A fitted model's guesses for possibly hypothetical materials (not simulated directly):

Ag(111) coating on GeO$_{2}$(0001) (quartz type) by ML-r²SCAN+rVV10 (remark: this method failed a lab check) -> work of separation (WoS) 0.4 J/m²
amorphous B47Zn30La23 oxide by ML-r2SCAN meta-GGA (remark: a learned potential made the glass) -> DC dielectric constant 12
CuHTe (space group P2$_{1}$3) by ML-r²SCAN+rVV10 -> electron effective mass m* 0.6 m₀
NaAu9Zn3 (space group C2/m), (10-1) surface by ML-RPBE -> RPBE adsorption energy of H 0.2 eV
amorphous Ta48Ge37Zn15 oxide by ML-r²SCAN+rVV10 (remark: a learned potential made the glass) -> gravimetric density 6.1 g/cm^3
AgAl$_{4}$GaSe$_{8}$ (silver aluminum gallium selenide) (space group P$\bar{4}$2m) by ML-HSE06 hybrid DFT -> optical permittivity ε$_{opt}$ 5.7
Sc$_{4}$Al$_{2}$O$_{9}$ (scandium aluminum oxide) (space group P$\bar{3}$c1) by ML-HSE06 hybrid DFT -> optical permittivity ε$_{opt}$ 3.8
Zr3In on 4H-SiC(000-1) by ML-r²SCAN with HSE06 band edges (remark: this method failed a lab check) -> electron barrier height 1.0 eV
Nb$_{5}$Si$_{3}$ deposited on Ge(110) by ML-r2SCAN meta-GGA -> specific interfacial energy 1.2 J/m²
AlAsO$_{4}$(0001) on top of SnO$_{2}$(101) by ML-r²SCAN+rVV10 with HSE06 band edges -> band offset VBM(AlAsO$_{4}$) − VBM(SnO$_{2}$) -0.9 eV
CaAl12GaSnPd6 (space group C2) by ML-r2SCAN meta-GGA -> shear modulus G 50 GPa
In$_{0.1875}$Ga$_{0.8125}$As$_{0.6875}$Sb$_{0.3125}$/Ga$_{0.6875}$Al$_{0.3125}$Sb heterojunction (substrate: InP(001)) by ML-HSE06 + SOC (remark: this method failed a lab check) -> band offset VBM(In$_{0.1875}$Ga$_{0.8125}$As$_{0.6875}$Sb$_{0.3125}$) − VBM(Al$_{0.3125}$Ga$_{0.6875}$Sb) -0.4 eV
Ba$_{4}$OF$_{6}$ (space group P6$_{3}$mc), evaluated at temperature T = 300 K by ML-r2SCAN meta-GGA -> lattice thermal conductivity without isotope scattering 2.3 W/(m K)
cubic PMW, evaluated at temperature T = 300 K by ML-r2SCAN meta-GGA -> lattice thermal conductivity without isotope scattering 1.9 W/(m K)
Sr$_{9}$SbP$_{2}$N$_{3}$ (space group P6$_{3}$/mmc) by ML-r²SCAN+rVV10 (remark: without LO-TO splitting) -> top zone-centre optical mode 496 cm^-1
ScWN (scandium tungsten nitride) (space group P4/nmm), (100) surface plane by ML-r²SCAN+rVV10 -> WF 3.5 eV
GePdI$_{2}$Cl$_{2}$ (space group P$\bar{1}$) by ML-r²SCAN+rVV10 -> mean κ$_{lat}$ at 300 K with no phonon–isotope scattering (r2SCAN phonon BTE) 0.7 W/(m K)
Ni(111) coating on C49-type HfSi$_{2}$(111) by ML-r²SCAN+rVV10 (remark: this method failed a lab check) -> work of separation (WoS) 3.9 J/m²
melt-quenched amorphous Si$_{0.82}$Zr$_{0.18}$O$_{1.357}$N$_{0.429}$ by ML-r²SCAN+rVV10 (remark: a learned potential made the glass) -> gravimetric density 3.0 g/cm^3
diindium trioxide (In$_{2}$O$_{3}$) (space group P6$_{1}$), (11$\bar{2}$0) surface plane, from the bulk band edges by ML-r²SCAN+rVV10 -> ionization energy 6.8 eV
CaMg$_{7}$Cr$_{8}$O$_{32}$ (calcium magnesium chromium oxide) (space group P2/c), (11$\bar{1}$) surface plane, from the bulk band edges by ML-r2SCAN meta-GGA -> ionization energy 8.1 eV
melt-quenched amorphous Si$_{0.77}$Y$_{0.23}$O$_{1.641}$N$_{0.162}$ by ML-HSE06 hybrid DFT (remark: a learned potential made the glass) -> estimated E$_{g}$ including tail states 5.1 eV
MgS$_{2}$Au$_{4}$Al (space group Fmmm) by ML-r2SCAN meta-GGA -> free-carrier plasma frequency 3.7 eV
B2Sb2O7F2 (space group R-3) by ML-r2SCAN meta-GGA -> optical permittivity ε$_{opt}$ 2.9
Bi(0001) coating on rhombohedral perovskite-type LaAlO$_{3}$(11$\bar{2}$0) by ML-r²SCAN+rVV10 with HSE06 band edges -> electron barrier height 1.8 eV
Ca$_{2}$Mg$_{3}$BeC$_{7}$ (calcium magnesium beryllium carbide) (space group P2$_{1}$/c), P at the C position by ML-r²SCAN with HSE06 band edges (remark: further charges may be stable) -> ε(1-/0) − E$_{v}$ 1.2 eV
ε-GaSe(0001) covered by Sb(0001) by ML-r²SCAN+rVV10 (remark: this method failed a lab check) -> work of interfacial separation 0.2 J/m²
Ca$_{2}$Cu$_{3}$Zn$_{8}$Al$_{6}$ intermetallic (space group R$\bar{3}$m) by ML-r2SCAN meta-GGA -> free-carrier plasma frequency 4.2 eV
Hf$_{3}$Sn$_{4}$Bi$_{2}$ intermetallic (space group C2), (201) surface plane by ML-r2SCAN meta-GGA -> WF 4.1 eV
BaTiO$_{3}$/BaZrO$_{3}$ heterojunction (substrate: BaZr$_{0.5}$Ti$_{0.5}$O$_{3}$(001)) by an ML model of a dielectric-dependent hybrid + SOC (remark: this method failed a lab check) -> band offset VBM(BaTiO$_{3}$) − VBM(BaZrO$_{3}$) 0.7 eV
NaCl(100) on top of CsAuCl$_{3}$(112) by ML-r²SCAN+rVV10 with HSE06 band edges -> band offset VBM(NaCl) − VBM(CsAuCl$_{3}$) -1.2 eV
In(101) on B-ended TiB2(0001) (aluminium diboride structure) by ML-r²SCAN+rVV10 (remark: this method failed a lab check) -> work of separation (WoS) 2.4 J/m²